Estimated by a model fitted to DFT

[ML-predicted r2SCAN+rVV10] fcc Au(111) on a tetragonal TiAl3(101) substrate: work of separation = 3.3 J/m²
[ML-predicted r2SCAN+rVV10] cubic LuMg(100) on an orthorhombic Ca2SiO4(100) substrate (remark: this method failed a lab check: work of separation): work of separation = 1.1 J/m²
[ML-predicted r2SCAN+rVV10] monoclinic Pt5Se4(001) on an AlB2-type YSi2(10-11) substrate: work of separation = 1.6 J/m²
[ML-predicted r2SCAN+rVV10] delafossite CuCrO2(11-20) on a rhombohedral Ga2O3(0001) substrate: work of separation = 1.6 J/m²